# Predictions of a model fitted to DFT for materials that may not exist (not first-principles results)

## tetragonal calcium magnesium oxide (CaMgO2) (I-42d, tetragonal), temp. 300 K
ML-r2SCAN+U results
isotope-pure lattice thermal conductivity (LTC): 15.2 W/m-K

## monoclinic ordered Pr2Cd6Mo0.5W0.5O13 (Cm, monoclinic), temp. 300 K
ML-DFT-r2SCAN results
isotope-pure lattice thermal conductivity (LTC): 1.57 W/m-K